Neural-network predictions for possibly hypothetical materials (not simulated directly):

Task: estimate the ML-r²SCAN result for monoclinic Na3Ga(HAsO4)(AsO4)(OH) in C2/m, monoclinic.
Answer: vibrational free energy at 100 K 95.2 meV per atom

Task: estimate the ML-r²SCAN result for cubic NbV4Mo in F-43m, cubic.
Answer: sound velocity vT (shear mode) 3.18 km s⁻¹